Task: estimate the ML-DFT (r2SCAN) result for Ca2P3Pt7Sb (I-4m2).
Answer: shear modulus G 40.1 GPa

Q: What does ML-DFT (r2SCAN) give for GeHgNa2O4 (I-42m)?
A: The shear modulus G is 21.9 GPa.

Task: estimate the ML-r²SCAN+rVV10 result for CsGe6Mo24Te24 (P4/m).
Answer: shear modulus G 14.4 GPa

Q: What does ML-DFT (r2SCAN) give for Pt2SrZn4 (P-4m2)?
A: The shear modulus G is 24.8 GPa.

Q: What does ML-DFT-PBEsol give for N6Sc13Ti3 (Ima2)?
A: The shear modulus G is 64 GPa.

Task: estimate the ML-DFT (r2SCAN) result for ScMgAgIn (F-43m).
Answer: shear modulus G 33.1 GPa

Task: estimate the ML-DFT (r2SCAN) result for Hf2NaSe6Ti (Fdd2).
Answer: shear modulus G 22.4 GPa

Q: What does ML-DFT (r2SCAN) give for B24Ru15Ta (P3m1)?
A: The shear modulus G is 190 GPa.